Estimates from a network trained on simulations for materials that may not exist (not calculations).

At the ML model of the study of a defect (r2SCAN, against HSE06's band edges) level, Sn_Bi in MoBi₂O₆ (Aea2, #41) (remark: further charges may be stable) shows an E_f(defect) at E_F = (E_V + E_C)/2 for the most favorable chemical potentials of 0.89 eV.
According to ML-DFT-r2SCAN, Ta₈K₃N₁₂ (C2/m, #12) has a shear modulus G of 98 GPa.
At the ML-r2SCAN+U+rVV10 level, the (10-1) surface of Zn(NO3)2 (P21/c) shows an E_vac − E_VBM of 8.00 eV.
According to ML-DFT-r2SCAN, the (100) surface of Y2(CN2)3 (C2/m) (from the bulk band edges) has an E_vac − E_VBM of 5.73 eV.
According to ML-DFT-r2SCAN, neutral v_Ca in Y₃CaRb₃Te₇ (R3m, #160) (at the Ca-rich extreme) has a ΔE_f of 5.67 eV.
According to ML-DFT-r2SCAN, neutral v_O in AlPtTeO₆ (P4₂nm, #102) (at the O-rich extreme) has a ΔE_f of 2.11 eV.
According to ML-DFT-r2SCAN, amorphous Sb82Si18 oxide (remark: a learned potential made the glass) has an ε_s of 12.9.
According to ML-DFT-r2SCAN, As4Se2S33 (I41md) has a directionally averaged lattice thermal conductivity κ_l at 300 K for a monoisotopic composition (Peierls–Boltzmann equation, r2SCAN) of 0.53 W/mK.
According to ML-r2SCAN+rVV10, YSbS₃ (P2₁/m, #11) has a static dielectric constant ε_0 of 19.9.
At the ML-r2SCAN+rVV10 with HSE06 band edges level, a Cu(001)/LiYF₄(112) stack shows an electron injection barrier of 3.97 eV.
At the ML-DFT-r2SCAN level, ordered K₀.₅Na₀.₅BaYO₃ (C2/m, #12) shows a hole effective mass of 2.73 m_e.
At the ML-r2SCAN+rVV10 with HSE06 band edges level, S_Fe in Fe₂CuKS₄ (Cc, #9) (growth conditions giving the lowest defect formation energy) (remark: further charges may be stable) shows a formation energy for E_F in the middle of the band gap of 1.66 eV.
At the ML-r2SCANh level, KBaGeO3(OH) (P21) shows an electronic part of the relative permittivity (ε_el) of 2.76.
At the ML-r2SCAN+rVV10 level, non-crystalline Si₄₆H₃₅N₁₉ (2.134 g/cc) (remark: a learned potential made the glass) shows a ΔE_f of -0.25 eV per atom.
At the ML-r2SCAN+rVV10 level, gallium sesquisulfide (I4₁md, #109) shows an enthalpy of formation of -0.81 eV per atom.
At the ML-r2SCAN with HSE06 band edges level, Pd2B on H-terminated diamond(110) (remark: this method failed a lab check) shows an electron injection barrier of 4.83 eV.
At the ML-DFT-r2SCAN level, the (S_Ba + Ba_S) defect complex in Gd₃Ba₃As₃S₂O₁₀ (I4/m, #87) (charge: 0) shows a close anti-site pair energy of 5.92 eV.
At the ML-r2SCAN+rVV10 level, monolayer MoSi2N4 on Cu(100) shows a work per unit area to rigidly separate the interface of 0.50 J m⁻².
At the ML-RPBE level, a (023)-oriented alpha-Ga₅Fe₆ surface shows a RPBE adsorption energy of CO of -1.49 eV.
At the ML-r2SCAN+rVV10 with HSE06 band edges level, Nb₂AlC(0001) [P6₃/mmc]/Ho₂O₃(110) [Ia3̄] (remark: this method failed a lab check; 4f levels left out) shows an electron injection barrier of 1.31 eV.
According to ML-DFT-r2SCAN, a (111)-oriented In₃Sc₉Mg₂La₂O₂₃ surface (Ibca, #73) has a r²SCAN adsorption energy of F of -0.21 eV.
At the ML-DFT-r2SCAN level, BaTiO₄ (P4bm, #100) shows a predicted band gap of 3.00 eV.
According to ML-DFT-r2SCAN, NbAu₂/AlGaSb₂(110) has an interface energy of 0.81 J m⁻².
According to ML-DFT-r2SCAN, NiSrGe (Pnma, #62) has a shear modulus G of 28.4 GPa.
According to ML-DFT-r2SCAN, a (101̄4)-oriented TaAl₆Sr₆LiO₁₈ surface (R3̄, #148) (from the bulk band edges) has an E_vac − E_VBM of 5.36 eV.
At the ML-RPBE level, a (101̄0)-oriented AlLaSi₂ surface (P6̄m2, #187) shows a N adsorption energy (RPBE) of -0.66 eV.
According to ML-r2SCAN+rVV10, a (101̄4)-oriented InSb₂P₃S₄O₈ surface (R3̄m, #166) has a surface energy per unit area of 0.31 J m⁻².
According to ML-DFT-PBEsol, KHfTa2N4 (P-3m1) has a ρ(300 K) of 47 uOhm cm.
At the ML-DFT-r2SCAN level, CaCu₃Ge₂Ru₂O₁₂ (Pmmn, #59) shows a predicted band gap of 0.04 eV.
At the ML-DFT-r2SCAN level, Tl₂NaF₇ (R3̄m, #166) shows an average electron effective mass of 0.48 m_e.
At the ML-DFT-r2SCAN level, Zn₅W₄ (I4/mmm, #139) shows a predicted band gap of 0.00 eV.
At the ML-r2SCAN on a learned potential's paths level, Rhᵢ diffusion in Rh₂GeAs (Pmn2₁, #31) (path: the easiest) shows a migration barrier of 0.86 eV.